Rough figures, taken from calculations and perturbed at random

Calculations on sulfur substituting for oxygen next to fluorine substituting for oxygen (SO–FO) in monoclinic HfO$_2$ [#14] with approximate HSE06 hybrid DFT (remark: a level of F_O–S_O may be missing) yield an association energy ((F$_{\mathrm{O}}$-S$_{\mathrm{O}}$)$^{3+}$ formed from F$_{\mathrm{O}}^{+}$ + S$_{\mathrm{O}}^{2+}$, isolated defects minus complex) of -0.01 eV.
With approximate HSE06 hybrid DFT, we obtain for a native nitrogen interstitial next to sulfur substituting for nitrogen (N$_{\mathrm{i}}$–S$_{\mathrm{N}}$) in wurtzite AlN an association energy ((S$_{\mathrm{N}}$-N$_{\mathrm{i}}$)$^{+}$ formed from S$_{\mathrm{N}}^{+}$ + N$_{\mathrm{i}}^{0}$, isolated defects minus complex) of -0.82 eV.
With approximate HSE06 hybrid DFT, we obtain for fluorine substituting for oxygen next to aluminum substituting for hafnium (FO–AlHf) in monoclinic HfZrO$_4$ [#7] (an ordered alloy) an association energy ((Al$_{\mathrm{Hf}}$-F$_{\mathrm{O}}$)$^{2-}$ formed from Al$_{\mathrm{Hf}}^{-}$ + F$_{\mathrm{O}}^{-}$, isolated defects minus complex) of 0.31 eV.